Estimates for ideal, clean interfaces

Calculations on cubic Ta(110) on cubic Fe(110) with estimated r2SCAN+rVV10 yield a separation work of 5.2 J/m^2. With estimated r2SCAN+rVV10, we obtain for W(110) (Im-3m) on cubic YPo(100) a separation work of 1.9 J/m^2. Calculations on tetragonal CuAu(101) on cubic PbSe(100) with estimated r2SCAN+rVV10 (remark: this method failed a lab check: work of separation) yield a separation work of 1.1 J/m^2. With estimated r2SCAN+rVV10, we obtain for P63/mcm Zr5Si3(10-10) on Fm-3m ErAs(100) a separation work of 2.3 J/m^2. With estimated r2SCAN+rVV10, we obtain for hexagonal Nb2GaC(0001) on tetragonal CaWO4(101) (remark: this method failed a lab check: work of separation) a separation work of 1.6 J/m^2. Calculations on cubic CsPbBr3(110) on orthorhombic Sr2Nb2O7(010) with estimated r2SCAN+rVV10 yield a separation work of 0.4 J/m^2. With estimated r2SCAN+rVV10, we obtain for P213 PdGa(110) on F-43m InP(110) (remark: this method failed a lab check: work of separation) a separation work of 1.7 J/m^2. Calculations on Mg(0001) on Hf-ended SrHfO3(010) (orthorhombic perovskite structure) with estimated r2SCAN+rVV10 (remark: this method failed a lab check: a work of adhesion's change between two substrates) yield an ideal work of separation (W_sep) of 0.8 J/m^2. With estimated r2SCAN+rVV10, we obtain for P63/mmc Lu(10-10) on R-3m Sr2NI(0001) (remark: this method failed a lab check: work of separation) a separation work of 0.6 J/m^2. With estimated r2SCAN+rVV10, we obtain for CuZn(110) on NbN(110) (rock salt structure) (remark: this method has passed no lab check, and failed one on pairs that react) an ideal work of separation (W_sep) of 2.7 J/m^2. With estimated r2SCAN+rVV10, we obtain for tetragonal W5Si3(110) on tetragonal AlInP2(112) [zincblende (110)] (remark: this method failed a lab check: work of separation) a separation work of 2.4 J/m^2. Calculations on NaCl(110) covered by Al(111) with estimated r2SCAN+rVV10 (remark: this method failed a lab check: a work of adhesion's change between two substrates) yield an ideal work of separation (W_sep) of 0.4 J/m^2.